Machine-learning estimates, not calculations

R-3m NaHoS2(10-14) on P42/nmc HfO2(001) / ML-r²SCAN+rVV10 / work of separation 0.7 J/m²
film of MnGa(001) on cubic LaAlO₃(100) / ML-r²SCAN+rVV10 (remark: this method failed a lab check: work of separation) / work of separation 2.3 J/m²
film of CaAg(010) on BP(110) / ML-r²SCAN+rVV10 (remark: this method failed a lab check: work of separation) / work of separation 1.6 J/m²
P6/mmm HfB2(10-11) on P63/mmc Ti3SiC2(10-12) / ML-r²SCAN+rVV10 / work of separation 4.1 J/m²
film of Co₂Al₉(001) on GdInO₃(10-10) / ML-r²SCAN+rVV10 (remark: this method failed a lab check: work of separation) / work of separation 2.1 J/m²
K(110) in contact with TiSi-terminated Mn5Si3-type Ti₅Si₃(0001) / ML-r²SCAN+rVV10 (remark: this method has passed no lab check, and failed one on pairs that react) / work of separation 1 J/m²
film of Ti₈Se₃(001) on BeTe(110) / ML-r²SCAN+rVV10 (remark: this method failed a lab check: work of separation) / work of separation 1.3 J/m²
Fm-3m ThO2(111) on P63mc ZnS(0001)A / ML-r²SCAN+rVV10 / work of separation 0.2 J/m²